Machine-learning estimates, not calculations

{"formula": "monoclinic HfO2", "case": "Hf_O-H_i pair", "xc": "surrogate HSE06", "stabilization energy of the pair in Hf_O(-2) + H_i(-1) → Hf_O–H_i(-3) [eV]": 0.49}
{"formula": "3C-SiC", "case": "Cl_C-O_C pair", "xc": "surrogate HSE06", "charge-conserving binding energy for Cl_C(+1) + O_C(+2) → Cl_C–O_C(+3) [eV]": 0.15}
{"formula": "HfZrO4", "sg": "Pc", "case": "Al on Zr's site next to Mg on Zr's site, an ordered alloy", "xc": "surrogate HSE06", "binding energy (positive if they attract) (Al_Zr(-1) + Mg_Zr(-2) → Al_Zr–Mg_Zr(-3)) [eV]": -0.08}
{"formula": "silicon", "case": "nearest-neighbour pair of a single Na interstitial and one Si atom in an interstitial position", "xc": "ML-estimated HSE06", "remark": "shallow levels aren't counted", "location of ε(+3/+1) above the valence band edge [eV]": 0.16}